La2ZnSi (space group Imm2) | ML-DFT (r2SCAN) | interband contribution to ε_2 at 0.5 eV 46
Cs8Zr4BiSb2Se15 (space group R-3) | ML-r²SCAN+rVV10 | interband contribution to ε_2 at 0.5 eV 1.49
Sr3Au4Sn4 (space group Immm) | ML-DFT (r2SCAN) | interband contribution to ε_2 at 0.5 eV 59
NbRu4ZnGa2 (space group P4/mmm) | ML-DFT (r2SCAN) | interband contribution to ε_2 at 0.5 eV 57
Ag2Ga3 (space group Fdd2) | ML-DFT (r2SCAN) | interband contribution to ε_2 at 0.5 eV 131
Y4PtCu3 (space group Pmm2) | ML-DFT (r2SCAN) | interband contribution to ε_2 at 0.5 eV 76
Y4Mg5Zr (space group P21212) | ML-DFT (r2SCAN) | interband contribution to ε_2 at 0.5 eV 65
Pd2BaAl3 (space group R-3m) | ML-DFT (r2SCAN) | interband contribution to ε_2 at 0.5 eV 62
SrAu8Al4 (space group I4/mmm) | ML-DFT (r2SCAN) | interband contribution to ε_2 at 0.5 eV 97
Sr2BaIn4 (space group Immm) | ML-DFT (r2SCAN) | interband contribution to ε_2 at 0.5 eV 18.3
Ce8Sb2PPtSe4 (space group I-4m2) | ML-r²SCAN+rVV10 | interband contribution to ε_2 at 0.5 eV 37.1
SrCa3 (space group Fm-3m) | ML-DFT (r2SCAN) | interband contribution to ε_2 at 0.5 eV 50
Pd2CuSn (space group P63/mcm) | ML-DFT (r2SCAN) | interband contribution to ε_2 at 0.5 eV 38.7
SiCo4Ag (space group F-43m) | ML-DFT (r2SCAN) | interband contribution to ε_2 at 0.5 eV 75
CoIr4Rh4 (space group I4/mmm) | ML-DFT (r2SCAN) | interband contribution to ε_2 at 0.5 eV 229
Ta7MoSi16 (space group P222) | ML-DFT (r2SCAN) | interband contribution to ε_2 at 0.5 eV 31.9
Au3Zn [R1] | ML-DFT (r2SCAN) | interband contribution to ε_2 at 0.5 eV 127
Ti2Ca (space group Pnma) | ML-DFT (r2SCAN) | interband contribution to ε_2 at 0.5 eV 49
Mg2PtGe (space group C2/m) | ML-DFT (r2SCAN) | interband contribution to ε_2 at 0.5 eV 35.0
Yb3Dy3Ga2Pt2 (space group P1) | ML-DFT (r2SCAN) | interband contribution to ε_2 at 0.5 eV 71
LaNi2RuC (space group P4/mmm) | ML-DFT (r2SCAN) | interband contribution to ε_2 at 0.5 eV 25.2
BaLaMgGa (space group F-43m) | ML-DFT (r2SCAN) | interband contribution to ε_2 at 0.5 eV 54
NbZnNaAl (space group F-43m) | ML-DFT (r2SCAN) | interband contribution to ε_2 at 0.5 eV 24.7
Fe5Zn (space group P4/mmm) | ML-DFT (r2SCAN) | interband contribution to ε_2 at 0.5 eV 55